crystal; symmetry; system; theory; remark; result
barium aluminum selenide (BaAl2Se4); I422; -; ML-r2SCAN+rVV10; -; shear modulus μ 20 GPa
non-crystalline TaTiAlSi (atomic ratio Ta:Ti:Al:Si = 41:19:18:22); -; -; ML-DFT-r2SCAN; a learned potential made the glass; ρ 9.5 g/cm^3
RbBr (rubidium bromide); R3m; -; ML-r2SCAN and r2SCAN+rVV10; -; ε_inf 2.5
Nb3Sn/a-HfO2 stack; -; -; ML-DFT-r2SCAN; "a learned potential made the glass; this method failed a lab check"; effective work function of the metal on the dielectric 3.9 eV
Lu3Sc5O12; C2/c; -; ML-DFT-r2SCAN; -; conduction-band effective mass 1.3 m₀
cadmium magnesium oxide (CdMg2O3); Cmc21; (310) surface; ML-DFT-r2SCAN; -; surface formation energy 1.3 J m-2
intermetallic Y3Ga3Sc; C2/m; -; ML-DFT-r2SCAN; -; B0 69 GPa
RbMg3TaAgSbO9; R-3c; -; ML-r2SCAN, quasi-harmonic to first order; -; average linear CTE at 300 K (r2SCAN) 9 ×10⁻⁶ K⁻¹
Cd5As2Se10; C2; -; ML-DFT-r2SCAN; -; predicted E_gap 1.2 eV
palladium tin chloride (Pd3Sn2Cl2); P21212; -; ML-r2SCAN+rVV10; -; predicted E_gap 0.0 eV
ScPd6Al6; Immm; -; ML-DFT-r2SCAN; -; average linear thermal expansion coefficient at 300 K 11 ×10⁻⁶ K⁻¹
ordered Mg2.5Hg2.5Ag2Sb4; P4322; antisite silver on the antimony sublattice (Ag(Sb)), optimal growth conditions for forming the defect; ML-r2SCAN with HSE06 band edges; further charges may be stable; formation energy with the Fermi level at midgap 1.1 eV
(NH4)2Rb3Co4TaF22; P1; -; ML-GW (G0W0@HSE06); -; predicted E_gap 6.2 eV
LaScO3 (lanthanum scandate); Pnma; -; ML-DFT-r2SCAN; -; average LTC at 300 K excluding isotope scattering, from r2SCAN Boltzmann transport calculations 5 W/(m K)
W with V in solid solution (600 K); -; -; ML-DFT-r2SCAN; -; grain-boundary segregation free energy ΔG_seg -0.2 eV
scandium zirconium sulfide (ScZr4S8); C2/m; -; ML-r2SCAN, quasi-harmonic to first order; -; average linear CTE at 300 K (r2SCAN) 11 ×10⁻⁶ K⁻¹
Pd5IrTe12; P4/m; -; ML-r2SCAN+rVV10; -; shear modulus μ 28 GPa
Y3Nb/a-SiO2 stack; -; -; ML-DFT-r2SCAN; "a learned potential made the glass; this method failed a lab check"; effective work function of the metal on the dielectric 3.2 eV
C6HCl4NO2; P-1; -; ML-r2SCAN+rVV10; -; B0 13 GPa
V3Pd on Si(001), with As segregated at the interface; -; -; ML-r2SCAN with HSE06 band edges; this method failed a lab check; electron Schottky barrier 0.4 eV
strontium zinc bismuth phosphide (Sr2ZnBiP); P21/m; terbium-on-strontium substitution (Tb(Sr)); ML-r2SCAN+rVV10 with HSE06 band edges; "further charges may be stable; 4f levels left out"; (0/+) defect level above the top of the valence band 0.8 eV
potassium phosphide (K4P3); Cmcm; -; ML-DFT-r2SCAN; -; B0 20 GPa
Zr6Al15Fe15Cu8; Cmmm; -; ML-DFT-r2SCAN; -; plasma frequency ωp 2.3 eV
CaY2ScGa2Pd2; Pmma; -; ML-DFT-r2SCAN; -; shear modulus μ 33 GPa